Estimates, from a fitted model

For each compound: ML-estimated polycrystalline Young's modulus [GPa]; ML-estimated thermal conductivity [W/(cm K)]; ML-estimated bulk modulus B [GPa]
BaSrSi 39.2 0.010 29.1
Al5Ni4Pd 178 0.68 156
PdSb3 88 0.12 83
Cu2Ga0.17Ge0.83Se3 58 0.016 51
Si3SnTe4 39.6 0.013 30.4
CrNi1.3Ga0.7 163 0.09 156
Ni0.95Sc0.05O 226 0.16 193
Er4ScCd 73 0.09 53
Ag4PdS4 32.8 0.0052 51
LiYSe2 65 0.026 42.3
Gd0.7ScSm0.3O3 222 0.021 174
Ca5Dy5Al12Fe4Si6 (P4/mmm) 140 0.023 84
Al0.8Sb6.32W0.8712V0.0088 80 0.015 59
HoHfMnO (P4/nmm) 159 0.041 117
MnAsCu2 (Fm-3m) 80 0.10 91
Ti6PAlC4 (P63/mmc) 323 0.22 177